Properties predicted by machine learning for known or invented materials

Compound; Space group; Case; Method; Remark; Transition level above valence band (0/-1) [eV]
RuTe2; Pnnm, orthorhombic; F substituting for Te; ML-r2SCAN with HSE06 band edges; further charges may be stable; 0.37
SnIn2S4; Fd-3m, cubic; S on the In site; ML-DD-RSH-CAM; further charges may be stable; 0.43
LaTi3O6; P21/m; Ti vacancy; ML-r2SCAN with HSE06 band edges; further charges may be stable; 0.81
AlAgP2S6; Fdd2, orthorhombic; Br substituting for S; ML-r2SCAN with HSE06 band edges; further charges may be stable; 1.70
ordered In0.25Ga0.75N; P3m1, trigonal; Mg substituting for In; ML-DD-RSH-CAM; further charges may be stable; 0.39
Co5Ta4As5; I-4, tetragonal; O substituting for As; ML-HSE06 hybrid DFT; further charges may be stable; 1.03
SiSe2; I-43m, cubic; Si self-interstitial; ML-HSE06 hybrid DFT; further charges may be stable; 2.41
BeCd2ZnTe4; I-4; Zn vacancy; ML-DD-RSH-CAM; further charges may be stable; 0.47